Estimated by a model fitted to DFT

- Ce (001) in contact with B-terminated TaB$_{2}$ (0001): ML-r2SCAN+rVV10 (remark: this method has passed no lab check, and failed one on pairs that react) work of separation 4.3 J/m²
- PtGe (001) deposited on MgS (100): ML-r2SCAN+rVV10 (remark: this method failed a lab check: work of separation) work of separation 0.7 J/m²
- Li (100) deposited on RbO (011): ML-r2SCAN+rVV10 (remark: this method failed a lab check: work of separation) work of separation 0.4 J/m²
- AuSn (10$\bar{1}$1) deposited on V (100): ML-r2SCAN+rVV10 work of separation 3.2 J/m²
- Pm-3m NdCd(100) on R-3m Ca2PI(10-14): ML-r2SCAN+rVV10 (remark: this method failed a lab check: work of separation) work of separation 0.9 J/m²
- Pd (110) deposited on WSi$_{2}$ (001): ML-r2SCAN+rVV10 work of separation 4.7 J/m²
- I4/mcm Pt3Ge(101) on R-3m Bi(01-12): ML-r2SCAN+rVV10 work of separation 1.8 J/m²
- Ni$_{3}$Sn$_{4}$ (001) deposited on SmRh (100): ML-r2SCAN+rVV10 work of separation 3.2 J/m²
- P63/mmc Re(10-11) on Pbcn BiVO4(010): ML-r2SCAN+rVV10 (remark: this method failed a lab check: work of separation) work of separation 1.6 J/m²
- I4/mcm V5Si3(100) on Cmcm CrB(010): ML-r2SCAN+rVV10 work of separation 5.1 J/m²
- AlP (110) deposited on InSb (110): ML-r2SCAN+rVV10 work of separation 0.9 J/m²
- Re (0001) in contact with Ti-terminated Ti$_{2}$SnC (0001): ML-r2SCAN+rVV10 (remark: this method has passed no lab check, and failed one on pairs that react) work of separation 5.2 J/m²